Task: estimate the ML-r2SCAN+rVV10 result for Zr-terminated Zr2SnC(0001) (211 MAX type) with a La(111) overlayer (remark: this method failed a lab check).
Answer: reversible work per unit area to separate the interface into two free surfaces 2.74 J m⁻²

Task: estimate the ML-r²SCAN result for ZrC2V9 in P-1, triclinic.
Answer: predicted bandgap energy 0.00 eV